CoSn2 on GaN(10-10) by ML-r2SCAN → interface energy E_int 1.40 J/m²
Ru–CdSe(10-10) interface by ML-r2SCAN → interface energy E_int 1.59 J/m²